crystal & symmetry & functional & C$_{abs}$/V of a small sphere in water (700–1350 nm) [μm²/μm³] \\
\hline
Mg$_3$Pd$_2$In & F-43m, #216 & ML-r2SCAN & 3.8 \\
Hf$_2$ZrSc$_3$W$_{12}$ & P2/m, #10 & ML-r2SCAN & 4.3 \\